Machine-learning estimates, not calculations

## HfO2 (space group P21/c), Cr interstitial in charge state +2, monoclinic
estimated r2SCAN results
hopping barrier for long-range diffusion: 2.88 eV